Estimates, from a fitted model

Columns: ML-estimated band gap [eV]; ML-estimated enthalpy of formation [eV per atom]; ML-estimated Debye temperature Θ_D [K]; ML-estimated highest phonon frequency [cm⁻¹]; ML-estimated volume per atom [Å³]
Cr1.98Se2.1S0.9 0.77, -0.78, 297, 344, 18.57
B3 Cu5 F1 O9 2.41, -1.68, 446, 1352, 10.40
Sn0.8In0.2Bi2Te4 0.25, -0.26, 151, 146, 32.8
Cd1 Mn2 Sc4 Se9 1.66, -1.47, 234, 275, 24.4
Ge0.96Sn0.04S 1.55, -0.35, 266, 324, 21.1
K2RbScF6 9.57, -3.58, 312, 526, 17.93
Se14 Ta4 Y3 0.63, -1.27, 190, 253, 24.3
Ga2 Li2 S6 Sn1 3.13, -1.00, 283, 444, 21.8
K5Ti5.5Zr0.5AgSe27 (P31c, No. 159) 1.17, -0.92, 180, 341, 26.7
Co3 Se8 Ta2 0.59, -0.63, 212, 290, 20.0
Ag1 Cl1 Hg1 S1 2.40, -0.43, 119, 357, 24.4
P1 Pb1 Te3 0.79, -0.16, 141, 427, 31.5
La2 S4 Zn1 2.74, -2.04, 282, 352, 23.2
Sr2NiMoS4.5O1.5 1.06, -1.58, 261, 741, 19.54
Cu1.001Ga4.1228In0.2632Se8.613 1.70, -0.67, 240, 275, 24.1
Al0.135Ga0.365In0.5P0.97N0.03 1.93, -0.44, 358, 462, 22.4
Cd4As0.6P1.4I3 2.07, -0.48, 154, 313, 29.9
Rb0.94K0.06CuVS4 1.07, -0.91, 216, 506, 23.5
Rb3 Se8 1.60, -0.62, 154, 252, 31.7
Na2Y2N2O7 3.10, -2.00, 374, 1127, 13.23
La3GaTe7Cu 0.96, -1.28, 195, 211, 31.0
Fe0.41V1.59O3 0.91, -2.42, 539, 687, 10.19
Co1 Ga1 Se2 1.01, -0.55, 228, 289, 20.7
Ag2Zn0.6Cd0.4SiTe4 1.48, -0.23, 174, 359, 29.5
Cu1 Ho2 O4 Yb1 1.68, -3.19, 347, 582, 13.93
Cs1 O1 P1 Se1 2.54, -1.31, 140, 1019, 29.0
Ge2 H1 N3 (Cmc2_1, No. 36) 3.93, -0.29, 575, 1762, 11.28
Mg0.11Cd0.89O 2.70, -1.48, 324, 510, 13.48
As2 Sb1 Se6 Tl1 1.21, -0.21, 156, 279, 26.6
Al2 K3 P3 S12 3.20, -1.00, 246, 614, 25.2
Ag0.1Li1.9Se (Fm-3m, No. 225) 3.21, -1.33, 342, 397, 18.32
Cd1 Ir1 La2 O6 0.76, -2.46, 331, 647, 13.51